Approximate values from a learned model for materials that may not exist (not simulated directly):

Calculations on MgTcO3 (Pnma) with ML-r2SCAN yield a ∂E_g/∂p of -2 meV/GPa. With ML-r2SCAN, we obtain for Ba4La2Ti3Ta2O18 (R-3m) a ∂E_g/∂p of 13 meV/GPa. With ML-r2SCAN, we obtain for RbMg2(BO3)Cl2 (R32) a ∂E_g/∂p of 114 meV/GPa. With ML-r2SCAN, we obtain for CaTiWO6 (P-31c) a ∂E_g/∂p of 8 meV/GPa. With ML-r2SCAN+rVV10, we obtain for LaZnPSe (R-3m) a ∂E_g/∂p of -50 meV/GPa. Calculations on Li3MnCr2O6 (P-1) with ML-r2SCAN+U yield a ∂E_g/∂p of -6 meV/GPa. Calculations on LiInC4O8 (Pnma) with ML-r2SCAN yield a ∂E_g/∂p of -84 meV/GPa. With ML-r2SCAN, we obtain for KRbC4O4 (P21/c) a ∂E_g/∂p of -30 meV/GPa. With ML-r2SCAN, we obtain for BaZn2Sm6O12 (P-6) (remark: 4f levels left out) a ∂E_g/∂p of 2 meV/GPa. With ML-r2SCAN, we obtain for Sr3Ga3N5 (P-1) a ∂E_g/∂p of 47 meV/GPa. With ML-r2SCAN, we obtain for Sr3Cu2O4I2 (I4/mmm) a ∂E_g/∂p of 20 meV/GPa. Calculations on ThHfSnO6 (Pna21) with ML-r2SCAN yield a ∂E_g/∂p of 39 meV/GPa. Calculations on Ti2Co2SnTe (I-42d) with ML-r2SCAN yield a ∂E_g/∂p of 6 meV/GPa. Calculations on Co2(TaO4)3 (P-1) with ML-r2SCAN+U yield a ∂E_g/∂p of 0 meV/GPa. Calculations on Tl3LuF6 (Fm-3m) with ML-r2SCAN yield a ∂E_g/∂p of -151 meV/GPa.